Estimates, from a fitted model

Columns: ML-estimated ΔH_f [eV per atom]; ML-estimated thermal conductivity [W/(m K)]; ML-estimated hardness [HV]; ML-estimated melting point [K]; ML-estimated volume per atom [Å³ per atom]
CsReAuCl8, -0.98 0.58 98 530 28.1
Ni0.3Mn5.7N5.4, -0.41 17 929 1600 9.56
NaH3F4, -2.04 2.7 60 330 10.98
Li2Ce, 0.01 12 57 670 26.9
Sc0.8Zr0.2Be5, -0.25 48 1031 1900 10.53
Sr3In2Ga2Os3O15, -2.03 2.5 930 1600 12.73
CsNNa2, 0.11 1.6 141 630 27.3
VNO, -1.54 10 958 1400 11.26
B3AsO6, -2.27 5.7 637 670 11.32
EuCoCu2O4, -1.69 3.6 546 1400 12.39
thallium tetrachloroaluminate (space group No. 15), -1.64 0.61 62 500 29.8
Ni1.79W0.21, -0.05 27 434 1600 11.27
CaO2, -2.26 5.5 465 1700 12.15
Fe1.7085Ni0.3015Mg0.03Te2.98O8 (space group No. 186), -1.30 1.7 321 1100 14.58
NF4N3, -0.45 2.4 54 110 15.62
LuMn5, -0.12 5.8 540 1500 15.01
Sn4O (space group R-3), -0.47 16 166 630 24.3
Ir0.84Sn0.16O2, -0.98 42 1711 1800 10.85
K9LaFe3H21, -0.31 1.5 208 830 14.61
SrMo4O13, -2.16 2.0 492 1100 14.00
MoCl, -0.61 5.3 186 870 21.0
Ti0.3Ta0.7O0.0018, -0.03 14 403 2200 17.98
Li8TiO6, -2.39 4.0 478 1400 8.70
SrAu3, -0.50 34 226 1400 21.8
neodymium pyrogermanate, -2.90 2.2 791 1700 13.26
SiGe2, -0.04 50 859 1200 21.7
Dy2Ga6SiPd, -0.64 21 405 1200 18.16
KIF2 (space group No. 62), -1.95 1.0 80 560 22.3
MgBi2O4, -1.73 2.2 424 1300 15.33
IEr3 (space group P63/mmc), -0.67 5.2 123 1700 29.9
Eu2ReSe5, -1.29 1.4 245 1500 24.4
La2AlN9, -0.44 3.3 490 1100 14.60